Estimates for ideal, clean interfaces

According to ML-estimated r2SCAN+rVV10, a cubic MgPd(110)/hexagonal Ta5N6(0001) stack has a work per unit area to separate the interface into two free surfaces of 2.67 J m⁻².

According to ML-estimated r2SCAN+rVV10, a hexagonal La(0001)/trigonal Ta2C(0001) stack has a work per unit area to separate the interface into two free surfaces of 3.03 J m⁻².

According to ML-estimated r2SCAN+rVV10, a hexagonal TaSi2(10-11)/monoclinic ScNbO4(010) stack (remark: this method failed a lab check: work of separation) has a work per unit area to separate the interface into two free surfaces of 1.2 J m⁻².

At the ML-estimated r2SCAN+rVV10 level, Al(111) on a La2SiO5(−101) (X1 oxyorthosilicate type) substrate (remark: this method failed a lab check: a work of adhesion's change between two substrates) shows a reversible work per unit area to separate the interface into two free surfaces of 1.04 J m⁻².

According to ML-estimated r2SCAN+rVV10, a rhombohedral Ba3As2O8(01-12)/orthorhombic LaFeO3(100) stack has a work per unit area to separate the interface into two free surfaces of 1.36 J m⁻².

According to ML-estimated r2SCAN+rVV10, I41md TaP(001) on P4/mmm CoPt(101) has a work per unit area to separate the interface into two free surfaces of 5.09 J m⁻².

At the ML-estimated r2SCAN+rVV10 level, a tetragonal Cu2CdSnS4(001)/orthorhombic antiperovskite Ba3GeO(010) stack shows a work per unit area to separate the interface into two free surfaces of 1.39 J m⁻².

According to ML-estimated r2SCAN+rVV10, a cubic TaIr3(100)/orthorhombic AlInN2(100) [wurtzite (11-20)] stack (remark: this method failed a lab check: work of separation) has a work per unit area to separate the interface into two free surfaces of 4.48 J m⁻².

According to ML-estimated r2SCAN+rVV10, a hexagonal WSe2(0001)/hexagonal CuScO2(10-10) stack has a work per unit area to separate the interface into two free surfaces of 0.34 J m⁻².

At the ML-estimated r2SCAN+rVV10 level, a tetragonal YSi2(103)/tetragonal TaP(103) stack shows a work per unit area to separate the interface into two free surfaces of 1.98 J m⁻².

According to ML-estimated r2SCAN+rVV10, a perovskite CaSnO3(001)/perovskite NdRhO3(001) stack has a work per unit area to separate the interface into two free surfaces of 3.1 J m⁻².

According to ML-estimated r2SCAN+rVV10, P4/mbm Mo3B2(201) on P6222 CrSi2(10-10) (remark: this method failed a lab check: work of separation) has a work per unit area to separate the interface into two free surfaces of 4.46 J m⁻².

At the ML-estimated r2SCAN+rVV10 level, P4/nmm SnO(001) on Immm Rb2PtS2(001) shows a work per unit area to separate the interface into two free surfaces of 0.29 J m⁻².

According to ML-estimated r2SCAN+rVV10, a cubic Sc3InN(110)/orthorhombic Nb2B3(010) stack has a work per unit area to separate the interface into two free surfaces of 2.38 J m⁻².

According to ML-estimated r2SCAN+rVV10, Au(001) on a CaCO3(10−14) (calcite type) substrate (remark: this method failed a lab check: a work of adhesion's change between two substrates) has a reversible work per unit area to separate the interface into two free surfaces of 0.57 J m⁻².

At the ML-estimated r2SCAN+rVV10 level, Cmcm TaB(001) on Cmcm CaAg(010) shows a work per unit area to separate the interface into two free surfaces of 1.99 J m⁻².

According to ML-estimated r2SCAN+rVV10, a monoclinic MoO2(10-1)/cubic NiMnSb(111) stack has a work per unit area to separate the interface into two free surfaces of 2.23 J m⁻².

According to ML-estimated r2SCAN+rVV10, Fm-3m CoSi2(110) on Pnma NdRhO3(100) (remark: this method failed a lab check: work of separation) has a work per unit area to separate the interface into two free surfaces of 3.14 J m⁻².

According to ML-estimated r2SCAN+rVV10, a cubic Laves phase YNi2(111)/tetragonal MoSi2(110) stack has a work per unit area to separate the interface into two free surfaces of 3.31 J m⁻².

At the ML-estimated r2SCAN+rVV10 level, an orthorhombic Pt2Ge3(100)/orthorhombic IrSi(010) stack shows a work per unit area to separate the interface into two free surfaces of 3.42 J m⁻².

At the ML-estimated r2SCAN+rVV10 level, an orthorhombic Ru4Si3(001)/tetragonal RbAlF4(100) stack (remark: this method failed a lab check: work of separation) shows a work per unit area to separate the interface into two free surfaces of 0.56 J m⁻².

According to ML-estimated r2SCAN+rVV10, a trigonal SrMg2N2(10-11)/cubic Si(100) stack has a work per unit area to separate the interface into two free surfaces of 1.27 J m⁻².

According to ML-estimated r2SCAN+rVV10, Mg(0001) on a ScN(001) (rock salt type) substrate (remark: this method failed its lab check) has a reversible work per unit area to separate the interface into two free surfaces of 0.97 J m⁻².

According to ML-estimated r2SCAN+rVV10, P63/mmc Cr2AlC(0001) on P42/mnm RuO2(100) has a work per unit area to separate the interface into two free surfaces of 4.4 J m⁻².

According to ML-estimated r2SCAN+rVV10, an A15 Cr3Si(111)/trigonal TiSe2(0001) stack has a work per unit area to separate the interface into two free surfaces of 2.33 J m⁻².

According to ML-estimated r2SCAN+rVV10, Cr(110) on a KMgF3(110) (cubic perovskite type) substrate (remark: this method failed a lab check: a work of adhesion's change between two substrates) has a reversible work per unit area to separate the interface into two free surfaces of 0.83 J m⁻².

At the ML-estimated r2SCAN+rVV10 level, a cubic SrMg(110)/antifluorite K2S(110) stack (remark: this method failed a lab check: work of separation) shows a work per unit area to separate the interface into two free surfaces of 0.53 J m⁻².

According to ML-estimated r2SCAN+rVV10, an orthorhombic Ni3B(010)/cubic CoAl(110) stack has a work per unit area to separate the interface into two free surfaces of 4.51 J m⁻².

At the ML-estimated r2SCAN+rVV10 level, a face-centered cubic Ag(110)/tetragonal Ag2BaGeS4(110) stack (remark: this method failed a lab check: work of separation) shows a work per unit area to separate the interface into two free surfaces of 1.27 J m⁻².

At the ML-estimated r2SCAN+rVV10 level, a cubic Ir(111)/trigonal HfSe2(0001) stack (remark: this method failed a lab check: work of separation) shows a work per unit area to separate the interface into two free surfaces of 1.08 J m⁻².

At the ML-estimated r2SCAN+rVV10 level, Mo(110) on ReB2(10−10) (rhenium diboride structure) (remark: this method has passed no lab check, and failed one on pairs that react) shows a reversible work per unit area to separate the interface into two free surfaces of 5.61 J m⁻².

At the ML-estimated r2SCAN+rVV10 level, CoAl(110) on a Sn-ended CaSnO3(010) (orthorhombic perovskite type) substrate (remark: this method failed a lab check: a work of adhesion's change between two substrates) shows a reversible work per unit area to separate the interface into two free surfaces of 2.14 J m⁻².